Neural-network predictions for materials that may not exist:

At the ML-r2SCAN meta-GGA level, Ta2CrNi2WC2 in P3m1 shows a logarithmic derivative of the magnetic moment with respect to volume of 3.65.
According to ML-r2SCAN+U, rhombohedral Ra3NiRhO6 in R-3c has a logarithmic derivative of the magnetic moment with respect to volume of 0.26.
According to ML-r2SCAN meta-GGA, orthorhombic Ni13Ir3 in Amm2 has a logarithmic derivative of the magnetic moment with respect to volume of 1.21.
At the ML-r2SCAN meta-GGA level, monoclinic Hf3Ga2Fe5Co14 in C2/m shows a logarithmic derivative of the magnetic moment with respect to volume of 0.81.
According to ML-r2SCAN meta-GGA, tetragonal KNi(CN)2Cl in I4/mmm has a logarithmic derivative of the magnetic moment with respect to volume of 0.00.
At the ML-r2SCAN meta-GGA level, orthorhombic ordered Cr2Ga0.5Al0.5 in Cmmm shows a logarithmic derivative of the magnetic moment with respect to volume of 1.32.
According to ML-r2SCAN+U+rVV10, cubic RbNaMn2InBr7 in Pm-3m has a logarithmic derivative of the magnetic moment with respect to volume of 0.07.
According to ML-r2SCAN meta-GGA, orthorhombic V12GaSi3 in Pmmm has a logarithmic derivative of the magnetic moment with respect to volume of 6.63.